Machine-learning estimates, not calculations

* Nb5N6 (10-10) [P63/mcm]/Bi3Se4 (0001) [R-3m] stack: surrogate r²SCAN+rVV10 work of separation 2.1 J/m²
* Ba (110) coating on CoSi (110): surrogate r²SCAN+rVV10 (remark: this method has passed no lab check, and failed one on pairs that react) work of separation 2.2 J/m²
* TaNi2 (110) [I4/mmm]/Mg (0001) [P63/mmc] stack: surrogate r²SCAN+rVV10 work of separation 2.7 J/m²
* P63/mmc PtSn(10-10) on P6/mmm VB2(10-12): surrogate r²SCAN+rVV10 work of separation 2.5 J/m²
* Ru2B3 (10-10) [P63/mmc]/WSe2 (0001) [P63/mmc] stack: surrogate r²SCAN+rVV10 (remark: this method failed a lab check: work of separation) work of separation 1 J/m²
* AlF3 (01-12) [R-3c]/TeO3 (01-12) [R-3c] stack: surrogate r²SCAN+rVV10 work of separation 2.5 J/m²
* Pt3Ge (101) [I4/mcm]/HgIn (10-14) [R-3m] stack: surrogate r²SCAN+rVV10 work of separation 2.2 J/m²
* Pd4Se (100) [P-421c]/Al4C3 (0001) [R-3m] stack: surrogate r²SCAN+rVV10 (remark: this method failed a lab check: work of separation) work of separation 2.3 J/m²
* Pd (001) coating on Mo5Si3 (101): surrogate r²SCAN+rVV10 (remark: this method has passed no lab check, and failed one on pairs that react) work of separation 4.3 J/m²
* Fd-3m LaMg2(111) on P63/mmc PtSb(10-10): surrogate r²SCAN+rVV10 work of separation 2.4 J/m²
* Ti6Ge5 (010) [Ibam]/Cu3VS4 (110) [P-43m] stack: surrogate r²SCAN+rVV10 (remark: this method failed a lab check: work of separation) work of separation 2.5 J/m²
* Ba3SnO (100) [Pm-3m]/LiO (0001) [P63/mmc] stack: surrogate r²SCAN+rVV10 (remark: this method failed a lab check: work of separation) work of separation 1.6 J/m²
* P21212 Pd7Se4(010) on I4/mmm TiAl3(112): surrogate r²SCAN+rVV10 work of separation 3 J/m²
* CaCO3 (0001) [R-3c]/BN (0001) [P63/mmc] stack: surrogate r²SCAN+rVV10 work of separation 0.3 J/m²
* CuAl (10-1) [C2/m]/CrB (010) [Cmcm] stack: surrogate r²SCAN+rVV10 work of separation 4.1 J/m²
* CoPt (001) [P4/mmm]/MgF2 (101) [P42/mnm] stack: surrogate r²SCAN+rVV10 (remark: this method failed a lab check: work of separation) work of separation 0.7 J/m²
* R-3m BaTiF6(01-12) on P21/m HfS3(001): surrogate r²SCAN+rVV10 work of separation 0.2 J/m²
* Sb2Te (0001) [P-3m1]/ScB2 (0001) [P6/mmm] stack: surrogate r²SCAN+rVV10 work of separation 1.9 J/m²
* Y2BiO2 (103) [I4/mmm]/ZrSe3 (001) [P21/m] stack: surrogate r²SCAN+rVV10 (remark: this method failed a lab check: work of separation) work of separation 0.7 J/m²
* Fe3C (110) [Pnma]/MgV2O6 (001) [C2/m] stack: surrogate r²SCAN+rVV10 (remark: this method failed a lab check: work of separation) work of separation 1.6 J/m²
* SrMg (100) [Pm-3m]/NbRu (110) [P4/mmm] stack: surrogate r²SCAN+rVV10 work of separation 2.7 J/m²
* Sr4P2O (001) [I4/mmm]/CdSe (10-10) [P63mc] stack: surrogate r²SCAN+rVV10 work of separation 1 J/m²
* Ta2Ni (110) [I4/mcm]/RbLaS2 (0001) [R-3m] stack: surrogate r²SCAN+rVV10 (remark: this method failed a lab check: work of separation) work of separation 0.4 J/m²
* Ti2C (100) [Fd-3m]/GeO2 (100) [P42/mnm] stack: surrogate r²SCAN+rVV10 (remark: this method failed a lab check: work of separation) work of separation 3.1 J/m²
* CaZrO3 (010) [Pnma]/CuGaS2 (101) [I-42d] stack: surrogate r²SCAN+rVV10 work of separation 0.9 J/m²
* P63/mmc Nb2AlC(0001) on Fd-3m Si(100): surrogate r²SCAN+rVV10 (remark: this method failed a lab check: work of separation) work of separation 3.9 J/m²
* TaN (11-20) [P-62m]/CuAu (110) [P4/mmm] stack: surrogate r²SCAN+rVV10 work of separation 1.6 J/m²
* LaOBr (001) [P4/nmm]/PbS (100) [Fm-3m] stack: surrogate r²SCAN+rVV10 work of separation 0.4 J/m²
* I4/mcm Zr2Ni(211) on Fm-3m Rh(110): surrogate r²SCAN+rVV10 work of separation 5.7 J/m²
* LaMg (110) [Pm-3m]/La2Zr2O7 (110) [Fd-3m] stack: surrogate r²SCAN+rVV10 (remark: this method failed a lab check: work of separation) work of separation 1.2 J/m²
* Fm-3m ThN(100) on Fdd2 Y3Ge5(011): surrogate r²SCAN+rVV10 work of separation 1.8 J/m²
* Cu2HgSiTe4 (001) [I-42m]/TiO2 (100) [P42/mnm] stack: surrogate r²SCAN+rVV10 work of separation 0.4 J/m²